# Surrogate-model predictions for possibly hypothetical materials

1. cubic Ge(110) on tetragonal Si$_{3}$Ge(110) [diamond structure (100)], coincidence cell 2: ML-r²SCAN+rVV10 with HSE06 band edges valence band step from the substrate to the film 0.5 eV